Estimated by a model fitted to DFT

Task: estimate the surrogate r²SCAN+rVV10 result for cubic LuRh₂(100) grown on cubic YP(100).
Answer: ideal work of separation (W_sep) 2.27 J/m²

Q: What does surrogate r²SCAN+rVV10 give for cubic ZnAl₂O₄(111) grown on α-BiTaO₄(010)?
A: The ideal work of separation (W_sep) is 2.29 J/m².

Task: estimate the surrogate r²SCAN+rVV10 result for tetragonal CuAl₂(101) grown on tetragonal Y₂BiO₂(103).
Answer: ideal work of separation (W_sep) 1.39 J/m²

Task: estimate the surrogate r²SCAN+rVV10 result for orthorhombic Pd₃S(001) grown on cubic C(111) (remark: this method failed a lab check: work of separation).
Answer: ideal work of separation (W_sep) 3.26 J/m²

Q: What does surrogate r²SCAN+rVV10 give for P-31c Ti6O(10-10) on Pm-3n Mo3Ge(100)?
A: The ideal work of separation (W_sep) is 4.86 J/m².

Q: What does surrogate r²SCAN+rVV10 give for TiSi₂(111) [Fddd] grown on orthorhombic AgCu₂PS₄(010) (remark: this method failed a lab check: work of separation)?
A: The ideal work of separation (W_sep) is 1.09 J/m².

Task: estimate the surrogate r²SCAN+rVV10 result for orthorhombic BiVO₄(010) grown on tetragonal ZrO₂(100).
Answer: ideal work of separation (W_sep) 1.19 J/m²

Task: estimate the surrogate r²SCAN+rVV10 result for Cmcm YGe(111) on R-3m PtTe(0001).
Answer: ideal work of separation (W_sep) 1.05 J/m²

Q: What does surrogate r²SCAN+rVV10 give for tetragonal SrGa₄(103) grown on α2-Ti₃Al(101̄0)?
A: The ideal work of separation (W_sep) is 2.57 J/m².

Q: What does surrogate r²SCAN+rVV10 give for Fm-3m PaN(100) on Fm-3m KCl(100) (remark: this method failed a lab check: work of separation)?
A: The ideal work of separation (W_sep) is 0.38 J/m².

Task: estimate the surrogate r²SCAN+rVV10 result for cubic SrHg(110) grown on orthorhombic CrB(010).
Answer: ideal work of separation (W_sep) 2.05 J/m²

Task: estimate the surrogate r²SCAN+rVV10 result for rhombohedral KYS₂(0001) grown on trigonal La₂O₃(011̄1).
Answer: ideal work of separation (W_sep) 0.35 J/m²

Q: What does surrogate r²SCAN+rVV10 give for P21/c MoO2(010) on Pbcn MgNb2O6(100) (remark: this method failed a lab check: work of separation)?
A: The ideal work of separation (W_sep) is 0.81 J/m².

Task: estimate the surrogate r²SCAN+rVV10 result for Ti(0001) on ZrC(001) (rock salt structure) (remark: this method has passed no lab check, and failed one on pairs that react).
Answer: separation work 3.53 J/m²

Q: What does surrogate r²SCAN+rVV10 give for tetragonal MnPd(101) grown on TiO₂(100) [P4₂/mnm] (remark: this method failed a lab check: work of separation)?
A: The ideal work of separation (W_sep) is 1.22 J/m².

Task: estimate the surrogate r²SCAN+rVV10 result for Ni(111)/WO₃(001) (remark: this method failed a lab check: a work of adhesion's change between two substrates).
Answer: separation work 0.95 J/m²